Machine-learning estimates for possibly hypothetical materials:

[ML-r2SCAN] Rh2Ga3 (P-3m1), (01-13) surface: surface energy = 1.3 J m-2
[ML-r2SCAN] KHgAlTe3 (C2/c), (110) surface: surface energy = 0.2 J m-2
[ML-r2SCAN] GeV2S4 (C2/m), (010) surface: surface energy = 0.5 J m-2
[ML-r2SCAN] TiZnMg2 (P4_2/mmc), (112) surface: surface energy = 1.3 J m-2
[ML-r2SCAN] Zn2SnSiN4 (Pmn2_1), (102) surface: surface energy = 1.7 J m-2
[ML-r2SCAN] Mo2OsB2 (Pnnm), (110) surface: surface energy = 3.1 J m-2
[ML-r2SCAN+U+rVV10] Ca2Cu3GeO6 (Cc), (010) surface: surface energy = 1.1 J m-2
[ML-r2SCAN+D4] PtC8S4F12 (P2_1/c), (100) surface: surface energy = 0.1 J m-2
[ML-r2SCAN] Au2InGa (Pmmn), (010) surface: surface energy = 0.7 J m-2
[ML-r2SCAN] Ti2FeRhSb2 (R3m), (0001) surface: surface energy = 1.6 J m-2
[ML-r2SCAN] YPt2 (Fd-3m), (311) surface: surface energy = 1.6 J m-2
[ML-r2SCAN] Cs2GeTe3 (Pnma), (100) surface: surface energy = 0.2 J m-2
[ML-r2SCAN+rVV10] AgCuIn2Te2S2 (C2), (100) surface: surface energy = 0.5 J m-2
[ML-r2SCAN] Cu6ZnO8 (Fm-3m), (100) surface: surface energy = 0.8 J m-2
[ML-r2SCAN] Y6Mn2Ga11Rh21 (R-3m), (0001) surface: surface energy = 1.8 J m-2
[ML-r2SCAN] CsRh4Sn12 (Im-3), (301) surface: surface energy = 0.7 J m-2
[ML-r2SCAN] HfMnCu (C2/m), (310) surface: surface energy = 2.0 J m-2
[ML-r2SCAN] Sm2Pd2In (P4/mbm), (101) surface: surface energy = 1.2 J m-2
[ML-PBEsol] TiAs (Pmmn), (001) surface: surface energy = 0.9 J m-2
[ML-r2SCAN+rVV10] Cs2Te2S (Cc), (11-1) surface: surface energy = 0.3 J m-2
[ML-r2SCAN] Ag4CdFe2SnO8 (C2/m), (111) surface: surface energy = 0.8 J m-2
[ML-r2SCAN] SnB4Se4 (I-4), (103) surface: surface energy = 0.4 J m-2
[ML-r2SCAN] Hf2Ru3Fe (P6_3/mmc), (11-22) surface: surface energy = 2.6 J m-2
[ML-r2SCAN] BaMg2Pt (Cmcm), (001) surface: surface energy = 0.7 J m-2